Properties predicted by machine learning:

formula  theory  remark  ΔEv (film relative to the substrate) [eV]
Ge4As2Te7(0001)/hafnium disulfide (0001) interface  ML-r²SCAN+rVV10 with HSE06 band edges  -  1.7
ruthenium diarsenide (001)/t-HfO2(001) interface  ML-r²SCAN+rVV10 with HSE06 band edges  -  4.0
K2MgH4(001)/palladium diselenide (001) interface  ML-r²SCAN+rVV10 with HSE06 band edges  -  -0.3
cubic zinc sulfide (100)/Sr2Sn(100) interface  ML-r²SCAN+rVV10 with HSE06 band edges  -  -2.0
Pnma K2SO4(001) on P21/m HfS3(001)  ML-r²SCAN+rVV10 with HSE06 band edges  -  0.0
gallium phosphide (100)/gallium arsenide (111)A interface, coincidence cell 2  ML-r²SCAN+rVV10 with HSE06 band edges  -  -0.4
PZT 50/50 (110) [perovskite (100)]/cubic lead titanate (100) interface  ML-r²SCAN+rVV10 with HSE06 band edges  -  0.0
rubidium auride (110)/cubic cadmium selenide (110) interface  ML-r²SCAN+rVV10 with HSE06 band edges  -  1.0
Pmc21 AlInN2(100) [wurtzite (11-20)] on F-43m LiZnN(110), fit 2  ML-r²SCAN+rVV10 with HSE06 band edges  -  -0.6
TaVO5(100)/tetragonal barium titanate (210) interface  ML-r²SCAN+rVV10 with HSE06 band edges  -  -1.4
lithium fluoride (100)/copper indium oxide (01-12) interface  ML-r²SCAN+rVV10 with HSE06 band edges  -  -4.8
platinum(II) sulfide (110)/silicon(110) interface, coincidence cell 2  ML-r²SCAN+rVV10 with HSE06 band edges  -  -0.4
barium hexafluorotitanate (11-20)/CZTS(100) interface  ML-r²SCAN+rVV10 with HSE06 band edges  -  -4.7
antimony trisulfide (100)/CuRhO2(10-14) interface  ML-r²SCAN+rVV10 with HSE06 band edges  -  0.0
P-31m Li2ZrF6(10-10) on Fd-3m Si(111)  ML-r²SCAN+rVV10 with HSE06 band edges  -  -6.3
I23 Bi12SiO20(110) on I4/mmm Ca4Bi2O(001)  ML-r²SCAN+rVV10 with HSE06 band edges  -  -3.1
Ca3SiO(110)/gallium arsenide (111)A interface, coincidence cell 3  ML-r²SCAN+rVV10 with HSE06 band edges  -  0.7
Fd-3m Mg2GeO4(110) on Pm-3m BaSnO3(100)  ML-r²SCAN+rVV10 with HSE06 band edges  -  -0.7
molybdenum diselenide (0001)/cubic zirconia(110) interface  ML-r²SCAN+rVV10 with HSE06 band edges  -  1.2
hexagonal gallium nitride (10-10)/Ga4GeO8(20-1) interface  ML-r²SCAN+rVV10 with HSE06 band edges  -  2.6
thallium indium diselenide (100)/hexagonal cadmium selenide (0001)A interface  ML-r²SCAN+rVV10 with HSE06 band edges  -  0.4
neodymium oxytelluride (103)/barium stannate (110) interface  ML-r²SCAN+rVV10 with HSE06 band edges  4f levels left out  2.7
InGaO3(11-20)/Bi2GeTe4(0001) interface  ML-r²SCAN+rVV10 with HSE06 band edges  -  -1.6
Ba2NF(10-14)/rhombohedral germanium telluride (11-20) interface  ML-r²SCAN+rVV10 with HSE06 band edges  -  -0.5